Predictions of a model fitted to DFT for known or invented materials:

## CaCd₂Si₂O₇ (#63)
ML-r2SCAN results
electronic permittivity: 3.1

## Pr8Ta7NbO24 (Amm2)
ML-HSE06, on the structure from r2SCAN results
electronic permittivity in HSE06: 6.6

## silver gallium germanium sulfide (AgGaGeS₄) (#1)
ML-r2SCAN results
electronic permittivity: 5.8

## Mg₂ZnSeS₂ (#43)
ML-r2SCAN results
electronic permittivity by r2SCAN: 4.4

## Ba₃Ra₃Y₂Fe₂O₁₂ (#15)
ML-HSE06 results
electronic permittivity: 3.9

## MgTiN₂ (#62)
ML-HSE06 results
electronic permittivity: 6.9

## Ba₂SrHgPbBr₂O₆ (#2)
ML-r2SCAN results
electronic permittivity by r2SCAN: 4.2

## K₃TaSb₂B₆S₁₈ (#31)
ML-HSE06, on the structure from r2SCAN results
electronic permittivity in HSE06: 4.7

## CdTlGaSeS3 (P1)
ML-HSE06 results
electronic permittivity: 6.0

## Hf₃MgS₆O₃ (#2)
ML-r2SCAN results
electronic permittivity: 6.0

## Cs₂Ag₂TeSe (#30)
ML-r2SCAN results
electronic permittivity by r2SCAN: 5.1

## Au₂O₂(SO₄) (#7)
ML-r2SCAN and HSE06 results
electronic permittivity: 4.4

## Co2Bi2O5 (P-1)
ML-r2SCAN+U and HSE06 results
electronic permittivity: 5.3

## Y31AsN32 (Imm2)
ML-r2SCAN results
electronic permittivity by r2SCAN: 8

## K₂LiGaF₆ (#164)
ML-r2SCAN results
electronic permittivity: 2.0

## Y₁₀MnMo₃O₂₄ (#163)
ML-HSE06 results
electronic permittivity: 4.5

## orthorhombic samarium orthochromite
ML-HSE06 results
electronic permittivity: 4.7

## In2GaAs3 (I-4m2)
ML-HSE06 results
electronic permittivity: 11

## NiIn₃O₆ (#3)
ML-HSE06 results
electronic permittivity: 5.1

## Cs₆Zn₃NiSn₃PSe₁₃ (#1)
ML-HSE06 results
electronic permittivity: 4.8

## Sc₂TiSiO₆ (#8)
ML-r2SCAN results
electronic permittivity by r2SCAN: 5.5

## K₄Rb₂Mg₃Cl₁₂ (#10)
ML-r2SCAN results
electronic permittivity by r2SCAN: 2.4

## SrBeO₂ (#33)
ML-r2SCAN results
electronic permittivity by r2SCAN: 3.2

## K₆BaSn₂O₆ (#148)
ML-r2SCAN results
electronic permittivity by r2SCAN: 3.4